# Machine-learning estimates for known or invented materials

ZnIn4B2SiP8 (P2); ML-HSE06; estimated band gap: 1.75 eV
Fe2 Pt2 Y1 (Cmm2); ML-r2SCAN; energy of formation: -0.64 eV per atom
96.4HfO$_{2}$·3.6B$_{2}$O$_{3}$ glass; ML-r2SCAN (remark: a learned potential made the glass); static dielectric constant: 18.3
Co1 K2 Se3 (C2/m); ML-r2SCAN; energy of formation: -0.81 eV per atom
Bi1 F11 Hf1 Li2 Mg1 (Cm); ML-HSE06; estimated band gap: 7.12 eV
single-layer BiOBr supported on Cu(110); ML-r2SCAN+rVV10; unrelaxed work of separation: 0.55 J/m²
beryllium diphosphide (C2/c), P-site vacancy; ML-DD-RSH-CAM (remark: further charges may be stable); transition level above valence band (0/-1): 1.32 eV
amorphous Hf46Zr41Pd13 oxide; ML-r2SCAN with HSE06's shift (remark: a learned potential made the glass; this method failed a lab check); estimated Tauc gap: 4.14 eV
face-centered cubic elemental ruthenium, dilute Ti impurity; ML-r2SCAN; heat of solution from its element: -1.47 eV
a-SiO$_{2}$/(Lu,Ca)O$_{x}$/a-HfO$_{2}$ (Lu:Ca = 75:25 in the interlayer); ML-r2SCAN (remark: a learned potential made the glass; this method failed a lab check; the HfO2 is largely crystalline); threshold shift: -0.420 V
Na24Mg7BO32 (R3), neutral O vacancy, O-rich; ML-r2SCAN; defect formation energy: -0.12 eV
57TiO$_{2}$·43ZnO glass; ML-r2SCAN (remark: a learned potential made the glass); static dielectric constant: 24.2
AgPdTe2 (Pmma), neutral Ag vacancy, Ag-rich; ML-r2SCAN; defect formation energy: 0.42 eV
Sn$_{8}$Si$_{40}$Te$_{52}$ glass; ML-r2SCAN+rVV10 (remark: a learned potential made the glass); density: 4.44 g/cm³
GeRu (P4/mmm), Ge and Ru on each other's sites, charge: 0; ML-r2SCAN; energy to exchange two nearby atoms: 2.80 eV
As2 Na1 O6 Rb1 (C2/c); ML-r2SCAN; electronic permittivity by r2SCAN: 2.57
Cs1 Gd1 S3 Zn1 (Cmcm), Zn-site vacancy; ML-r2SCAN with HSE06 band edges (remark: further charges may be stable); transition level above valence band (0/-1): 1.05 eV
YRh(GaO3)2 (R-3); ML-r2SCAN, quasi-harmonic to first order; mean linear thermal expansion at 300 K by r2SCAN: 5.3 10⁻⁶/K
SnZrO4 (I41/a), (001) surface, from the bulk band edges; ML-HSE06; ionization potential: 8.71 eV
crystalline CdC on amorphous Al2O3; ML-r2SCAN (remark: a learned potential made the glass; this method failed a lab check); effective work function: 3.99 eV
dibismuth triselenide (C2/m), antisite Bi on the Se sublattice, in the growth limit that most favours this defect; ML-r2SCAN+rVV10 with HSE06 band edges (remark: further charges may be stable); formation energy with Fermi level in mid gap: 0.62 eV
junction between Ba$_{x}$Pb$_{1-x}$SnO$_{3}$ (x = 0.5) and NaTa$_{x}$Sb$_{1-x}$O$_{3}$ (x = 0.5) on a (001) KSbO$_{3}$ substrate; an ML model of a dielectric-dependent hybrid with spin–orbit coupling (remark: this method failed a lab check); hole barrier from the first layer into the second: 0.73 eV
interface between Co and 3C-SiC(001); ML-r2SCAN; interface energy: 2.33 J/m²
Co2 Ge6 Lu3 (Immm); ML-r2SCAN; energy of formation: -0.56 eV per atom
BL NaMo$_{2}$O$_{2}$I$_{6}$; ML-r2SCAN+rVV10 (remark: this method failed a lab check); work of separation: 0.245 J/m²
ScGaHfO5 (C2/c), at 300 K; ML-r2SCAN; isotopically pure lattice thermal conductivity: 8.6 W/(m K)
(210)-oriented Nb5 Si4 surface (Pnma); ML-r2SCAN; work function: 4.40 eV
(0001)-oriented Fe2 Ni28 Re3 Sn7 Zr7 surface (P3m1); ML-PBEsol; work function: 4.65 eV
MnS (F-43m), (110) surface; ML-r2SCAN; ionization potential: 5.87 eV
N7 Ti8 (Fmmm), Ti/N site exchange, charge: 0; ML-r2SCAN; energy to exchange two nearby atoms: 9.59 eV
TiH$_{6}$C$_{2}$S$_{2}$O$_{4}$ (P1); ML-r2SCAN+rVV10; bulk modulus: 17.1 GPa
tungsten sulfide selenide (R3m), Fe at the W position, in the growth limit that most favours this defect; ML-r2SCAN+rVV10 with HSE06 band edges (remark: further charges may be stable); formation energy with Fermi level in mid gap: 2.00 eV